Machine-learning estimates, not calculations

According to estimated HSE06, a Li–Na defect pair (Liᵢ–Na_{Al}) in α-Al₂O₃ has a binding energy (isolated defects minus complex) for Na_{Al}⁻¹ + Liᵢ⁺¹ -> (Na_{Al}–Liᵢ)⁰ of 0.91 eV.
According to ML-HSE06, interstitial C next to interstitial Cu in diamond cubic Si [Fd-3m] has a binding energy (isolated defects minus complex) for Cᵢ⁻¹ + Cuᵢ⁰ -> (Cᵢ–Cuᵢ)⁻¹ of 1.61 eV.
According to surrogate HSE06, Si on Hf's site next to W on Hf's site in HfO2 [Pca21] has a binding energy (isolated defects minus complex) for Si_{Hf}⁰ + W_{Hf}⁺¹ -> (Si_{Hf}–W_{Hf})⁺¹ of 0.45 eV.
According to estimated HSE06, a S–P defect pair (S_{C}–P_{Si}) in β-SiC has a binding energy (isolated defects minus complex) for P_{Si}⁺¹ + S_{C}⁺² -> (P_{Si}–S_{C})⁺³ of -1.47 eV.
At the surrogate HSE06 level, a W–Hf defect pair (W_{Al}–Hf_{Al}) in AlN shows a binding energy (isolated defects minus complex) for neutral defects of 1.3 eV.
According to ML-HSE06, a Zn–Ti defect pair (Zn_{Ga}–Ti_{Ga}) in GaAs has a binding energy (isolated defects minus complex) for neutral defects of 1.01 eV.
According to estimated HSE06, a Ti–Cd defect pair (Ti_{Ga}–Cd_{Ga}) in GaN has a binding energy (isolated defects minus complex) for Cd_{Ga}⁻¹ + Ti_{Ga}⁺¹ -> (Cd_{Ga}–Ti_{Ga})⁰ of 0.66 eV.
According to surrogate HSE06, an O–C defect pair (O_{S}–C_{Mo}) in molybdenite (MoS₂) [P6₃/mmc] has a binding energy (isolated defects minus complex) for C_{Mo}⁰ + O_{S}⁰ -> (C_{Mo}–O_{S})⁰ of 0.3 eV.
At the ML-estimated HSE06 level, a W–Li defect pair (W_{Ga}–Li_{Ga}) in β-Ga₂O₃ [C2/m] shows a binding energy (isolated defects minus complex) for Fermi level at the conduction band minimum of 0.4 eV.
At the ML-predicted HSE06 level, a Si–Ba defect pair (Si_{O}–Ba_{Zr}) in baddeleyite (ZrO₂) shows a binding energy (isolated defects minus complex) for Ba_{Zr}⁻² + Si_{O}⁺⁴ -> (Ba_{Zr}–Si_{O})⁺² of 3.05 eV.
At the ML-HSE06 level, a W–W defect pair (W_{Si}–W_{Si}) in zircon-type HfSiO₄ shows a binding energy (isolated defects minus complex) for W_{Si}⁻¹ + W_{Si}⁻¹ -> (W_{Si}–W_{Si})⁻² of 0.7 eV.
At the surrogate HSE06 level, a Ti–Ga defect pair (Ti_{Ca}–Ga_{Ca}) in fluorite CaF₂ shows a binding energy (isolated defects minus complex) for Fermi level in the middle of the gap of 0 eV.